Estimated by a model fitted to DFT

According to surrogate HSE06, Se_O-As_Hf in baddeleyite-type hafnia (remark: shallow levels aren't counted) has a transition level above valence band (-1/-3) of 4.79 eV. According to ML-predicted HSE06, N_i-Zn_Hf in HfZrO4 (HZO) in Pc (an ordered alloy) (remark: shallow levels aren't counted) has a transition level above valence band (+3/+1) of 1.3 eV.